Values estimated by a neural network (not calculations).

| compound | space group | theory | remark | highest optical phonon frequency at Γ [1/cm] |
|---|---|---|---|---|
| KCoMn2O6 | Cmcm | ML-r2SCAN+U | without LO-TO splitting | 688 |
| HfO(NO3)2 | R-3 | ML-r2SCANh | without LO-TO splitting | 1602 |
| CaY4Pd5 | P4/mmm | ML-DFT-r2SCAN | without LO-TO splitting | 176 |
| C13H17NO | P2_1 | ML-DFT-r2SCAN | without LO-TO splitting | 3189 |